Source of all values: a machine-learned model estimating the named method's output, not calculations or measurements. Some random noise has been added.

For the binding energy (neutral pair relative to its separate neutral parts, positive if bound) of one Ni atom in place of a host Ge atom adjacent to C substituting for Ge in germanium, ML-estimated HSE06 yields 0.5 eV.
The ML-estimated HSE06 data give the pair binding energy for interstitial Zn and a single In atom replacing Ge on neighbouring sites in germanium (remark: all defects neutral) as 1.3 eV.
Checked the ML-estimated HSE06 total binding energy for a vacancy decorated with one C and two P on adjacent substitutional sites in germanium (remark: all defects neutral) and got 2.75 eV.
When a complex of Fe occupying one Si site and Se on the Ge sublattice at nearest-neighbour separation in SiGe, ordered as zinc blende (the real alloy is random) is treated with ML-estimated HSE06, the pair dissociation energy (energy needed to split the neutral pair into isolated neutral defects) is about 2.2 eV.
With the ML-estimated HSE06 functional, the association energy (energy released on pairing, with all species neutral) for SiGe containing substitutional Ba on the Si site and the Cd-on-Si substitution as nearest neighbours works out to 1.0 eV.
In this work, the binding energy for a single vanadium atom replacing Ge directly beside substitutional Mn on the Si site in SiGe, ordered as zinc blende (the real alloy is random) (remark: all defects neutral) at the ML-estimated HSE06 level is about 2.91 eV.
For one H atom in an interstitial position and the Ta interstitial on neighbouring sites in germanium, the binding energy (energy released when two neutral defects form a neutral pair) expected from ML-estimated HSE06 is 1.6 eV.
With ML-estimated HSE06, the complex binding energy (sum of the two neutral formation energies minus that of the neutral pair) for the nearest-neighbour configuration of interstitial Al and the Co interstitial in Si (Fd-3m) is about 1.4 eV.
Note that the ML-estimated HSE06 pairwise binding energy for a pair of adjacent defects in SiGe, ordered as zinc blende (the real alloy is random) comprising an interstitial vanadium atom and the Be-on-Ge substitution (remark: all defects neutral) is 1.82 eV.
